{"formula": "amorphous SiO₂/HfO₂ stack with an oxide layer whose cations are 50% tantalum and 50% calcium", "xc": "ML-DFT (r2SCAN)", "remark": "a learned potential made the glass; this method failed a lab check; the HfO2 is largely crystalline", "ΔVt [V]": -0.488}